Learned estimates of DFT results for known or invented materials (not first-principles results).

We ran ML-r2SCAN+rVV10 on F-43m AlSb(110) on Pnma Ni3B(011) (remark: this method failed a lab check) and found that its interfacial work of separation is 2.74 J/m^2. We ran ML-r2SCAN+rVV10 with HSE06 band edges on the GaPO₄(101̄0)/Sr₂Si(100) heterojunction and found that its VBM of GaPO₄ relative to Sr₂Si is -5.48 eV. We ran ML-r2SCAN+rVV10 on ordered ScTe₀.₈Se₀.₂(001) surface (C2/m) and found that its work function Φ is 3.57 eV. We ran ML-r²SCAN on Mg₂ZrSn₄Pd₇Au (Cmmm) and found that its K_0 is 127 GPa. When largely disordered La₃Cu/ZrO₂ is calculated with ML-r²SCAN (remark: a learned potential made the glass), the work of separation W_sep without relaxation is 4.28 J/m^2. We ran ML-r²SCAN on Ti₃La/SiO₂ (remark: a learned potential made the glass) and found that its work of separation W_sep without relaxation is 2.50 J/m^2. When Be3Co on amorphous ZrO2 with 4.5 O/nm² between them is calculated with ML-r²SCAN (remark: a learned potential made the glass), the work of separation W_sep without relaxation is 3.90 J/m^2. We ran ML-HSE06 on V(Se) in La₃ONSe₂ (C2/m) (remark: further charges may be stable) and found that its donor level (+1/0) above E_v is 2.54 eV. We ran ML-r2SCAN+rVV10 on the (010) surface of Ba3Mo2As4 (C2/c) (from the bulk band edges) and found that its VBM depth below vacuum is 2.66 eV. When BiAsO₄ (Cc) is calculated with ML-HSE06, the static relative permittivity is 27.5. We ran ML-r2SCAN+rVV10 on TiC2N6H12F6 (C2/m) and found that its electron effective mass m* is 17.4 m0. When amorphous Bi–Nb–In–Al–O (26.3 at.% Bi, 6 at.% Nb, 3.8 at.% In, 1.5 at.% Al and 62.4 at.% O) is calculated with ML-r²SCAN (remark: a learned potential made the glass), the static relative permittivity ε_r is 26.4. When P vacancy in ZnSiSbP (I212121) is calculated with ML-r2SCAN with HSE06 band edges (remark: further charges may be stable), the donor level (+1/0) above E_v is 0.36 eV. We ran ML-r²SCAN on Sr₃MgPoS₃ (Cm) and found that its K_0 is 40.5 GPa. We ran ML-r2SCAN+U on Sr₄La₂Al₆O₁₅ (Fmm2) and found that its electron effective mass m* is 0.80 m0. We ran ML-r²SCAN on amorphous Hf63Ca32Ta5 oxide (remark: a learned potential made the glass) and found that its static relative permittivity ε_r is 17.0. When V₂ZnPd₃Ru₃Rh₁₅ (P1̄) is calculated with ML-r²SCAN, the predicted E_gap is 0.00 eV. When a film of Pd(001) on B-ended Ta₂B(001) (CuAl2 structure) is calculated with ML-r2SCAN+rVV10 (remark: this method failed a lab check), the interfacial work of separation is 4.90 J/m^2. We ran ML-r2SCAN+rVV10 with HSE06 band edges on a film of TiN(001) on HfO₂(001) (tetragonal zirconia structure) and found that its E_c − E_F at the interface is 1.25 eV. When RbNbN₂ (Fd3̄m) is calculated with ML-HSE06, the electronic dielectric constant is 5.56. When Fe and V on each other's sites in HfVFeP2O11 (P-1) (charge: 0) is calculated with ML-r²SCAN, the energy required to interchange two atoms on nearby lattice sites is 1.17 eV. We ran ML-r²SCAN on amorphous Si–La–O–N (20.4 at.% Si, 18.9 at.% La, 43.7 at.% O and 17 at.% N) (remark: a learned potential made the glass) and found that its ΔE_f is -2.79 eV atom⁻¹. When Hf2Ta3Al6Mo4N10 (Cmc21) is calculated with ML-HSE06, the predicted E_gap is 0.00 eV. When Sc₁₂Zn₆Tl(211) surface (Im3̄) is calculated with ML-r²SCAN, the work function Φ is 3.49 eV.